Estimates for ideal, clean interfaces

Within estimated r²SCAN+rVV10, orthorhombic Cu2SnTe3 (010)/hexagonal InGaO3 (0001) (remark: this method failed a lab check: work of separation) is found to have a work of separation of 0.79 J/m².
Within estimated r²SCAN+rVV10, Pmmn RuB2(110) on F-43m BP(110) (remark: this method failed a lab check: work of separation) is found to have a work of separation of 2.69 J/m².
Within estimated r²SCAN+rVV10, hexagonal LaCu2 (10-10)/orthorhombic YSi (001) is found to have a work of separation of 2.7 J/m².
P63/mmc CuS(0001) on P4/mmm MnGa(001) was studied in estimated r²SCAN+rVV10, where its work of separation equals 3.28 J/m².
cubic HfC (100)/monoclinic Pt5Se4 (001) was studied in estimated r²SCAN+rVV10, where its work of separation equals 1.36 J/m².
Within estimated r²SCAN+rVV10, tetragonal ZnGa2Te4 (100)/tetragonal Ba2SnO4 (001) is found to have a work of separation of 0.32 J/m².
Within estimated r²SCAN+rVV10, tetragonal Hf5Te4 (110)/CsCl-type HoHg (110) is found to have a work of separation of 1.55 J/m².
cubic Nb3Ge (100)/WC-type MoP (10-10) was studied in estimated r²SCAN+rVV10, where its work of separation equals 3.6 J/m².